compound & space group & method & best-axis ρλ [×10⁻¹⁶ Ω m²] \\
\hline
Au3 B2 Nb1 & P-6m2, hexagonal & ML-r2SCAN meta-GGA & 10.6 \\
Pt1 Rh1 Sr1 Zn1 & P4mm, tetragonal & ML-r2SCAN meta-GGA & 13.4 \\
Al8 Ca1 Pt12 Sr3 & I4mm, tetragonal & ML-r2SCAN meta-GGA & 17.1 \\
Pt1 Sn3 V12 & Pmmm, orthorhombic & ML-r2SCAN meta-GGA & 23.2 \\
Sb1 Se1 & P63/mmc, hexagonal & ML-r2SCAN meta-GGA & 113 \\
Y6BTe5 & P3 & ML-r²SCAN+rVV10 & 29.3 \\
Mg3 V1 Zn2 & Cmmm, orthorhombic & ML-r2SCAN meta-GGA & 21.7 \\
In3 Ni2 Sn3 & Cmcm, orthorhombic & ML-r2SCAN meta-GGA & 13.5 \\